Rough figures, taken from calculations and perturbed at random

The complex formed by a F substitutional on O and a S substitutional on O in monoclinic HfO$_{2}$ (No. 14) was studied in approximate HSE06 hybrid DFT (remark: F_O–S_O(+7) is lower with its parts further apart; F_O–S_O(+7) may not be converged; the host may rearrange around S_O(+6); S_O(+6) may not be converged; a level of F_O–S_O may be missing), where its binding energy (positive if they attract) (F_O(+1) + S_O(+6) → F_O–S_O(+7)) equals -1.04 eV.